Estimates for ideal, clean interfaces

Q: What does ML-r2SCAN+rVV10 give for K2PtCl6 (110) with a Ba3As14 (010) overlayer?
A: The ideal work of separation is 0.53 J m⁻².

Task: estimate the ML-r2SCAN+rVV10 result for AgMg (110) on CoSi (001) (remark: this method has passed no lab check, and failed one on pairs that react).
Answer: ideal work of separation 2.41 J m⁻²

Q: What does ML-r2SCAN+rVV10 give for NbP (001) with a Fe3Al2Si4 (021) overlayer?
A: The ideal work of separation is 4.03 J m⁻².

Q: What does ML-r2SCAN+rVV10 give for Zr5Te6 (11-20) with an α-W (110) overlayer?
A: The ideal work of separation is 3.03 J m⁻².

Task: estimate the ML-r2SCAN+rVV10 result for KAuO2 (010) with a HoS (100) overlayer (remark: this method failed a lab check: work of separation).
Answer: ideal work of separation 0.42 J m⁻²

Q: What does ML-r2SCAN+rVV10 give for CoGa (110) with an YPt3 (110) overlayer?
A: The ideal work of separation is 4.1 J m⁻².

Task: estimate the ML-r2SCAN+rVV10 result for Cmcm CaAg(010) on I4/mmm WSi2(001).
Answer: ideal work of separation 2.02 J m⁻²

Task: estimate the ML-r2SCAN+rVV10 result for Ti3AlC2 (0001) with a HoMg (100) overlayer.
Answer: ideal work of separation 2.9 J m⁻²